ML estimates

monoclinic GeSeS in P2_1/c, Se-site N by ML-DD-RSH-CAM (remark: further charges may be stable) → acceptor level (0/-1) above Ev 1.4 eV
cubic ordered Mg0.5Zn0.5O in Fd-3m, Mg-site Li by ML-HSE06 hybrid DFT (remark: further charges may be stable) → acceptor level (0/-1) above Ev 0.3 eV
hexagonal MoS2 in P6_3/mmc, S-site Cl by ML-r2SCAN+rVV10 with HSE06 band edges (remark: further charges may be stable) → acceptor level (0/-1) above Ev 1.4 eV
orthorhombic Ag3PS4 in Pmn2_1, S-site N by ML-r2SCAN with HSE06 band edges (remark: further charges may be stable) → acceptor level (0/-1) above Ev 0.4 eV
trigonal GeSb4Se7 in P-3m1, missing Sb atom by ML-r2SCAN+rVV10 with HSE06 band edges (remark: further charges may be stable) → acceptor level (0/-1) above Ev 0.0 eV
Ca2NbO4Br in Pbcm, interstitial H by ML-HSE06 hybrid DFT (remark: further charges may be stable) → acceptor level (0/-1) above Ev 4.1 eV
monoclinic Cu2GaAlSe2S2 in C2, Se-site N by ML-DD-RSH-CAM (remark: further charges may be stable) → acceptor level (0/-1) above Ev 1.2 eV
tetragonal CaCuSF in P4/nmm, S on the F site by ML-HSE06 hybrid DFT (remark: further charges may be stable) → acceptor level (0/-1) above Ev 0.1 eV
B2O3 in Cmc21, B vacancy by ML-r2SCAN with HSE06 band edges (remark: further charges may be stable) → acceptor level (0/-1) above Ev 2.2 eV
La4TaBiTe4S10 in C2/c, Cu on Ta's site by ML-HSE06 hybrid DFT (remark: further charges may be stable) → acceptor level (0/-1) above Ev 0.3 eV
trigonal MgBeSe2 in P3m1, Be-site Fe by ML-r2SCAN+rVV10 with HSE06 band edges (remark: further charges may be stable) → acceptor level (0/-1) above Ev 2.8 eV
orthorhombic BaZn2Si2O7 in Cmcm, Ba-site K by ML-r2SCAN with HSE06 band edges (remark: further charges may be stable) → acceptor level (0/-1) above Ev 1.3 eV